Neural-network predictions (not first-principles results):

With ML-r2SCAN+rVV10, we obtain for monolayer PbI2 on TaN(100) a work per unit area to rigidly separate the interface of 1.66 J/m².

With ML-HSE06+SOC, we obtain for the junction between Ga0.5625In0.4375P and InP (substrate: GaAs(001)) (remark: this method failed a lab check) a conduction band offset of InP with respect to In0.4375Ga0.5625P of -0.35 eV.

Calculations on cubic TiW(100) [bcc (100)] on a tetragonal SrS2(100) substrate with ML-r2SCAN+rVV10 (remark: this method failed a lab check) yield a work of separation W_sep of 3.26 J/m².

Calculations on MgPd2Ga8 (space group C2/m) with ML-r2SCAN meta-GGA yield a ΔEf of -0.22 eV/atom.